Surrogate-model predictions (not simulated directly).

[ML-r²SCAN+U] Na₁₂Mg₄SbO₃(HPO₄)₃(PO₄)₄(OH) [#1]: predicted band gap = 4.75 eV
[ML-r2SCAN] SmFeAl4 [Pmma] (remark: 4f levels left out): predicted band gap = 0.00 eV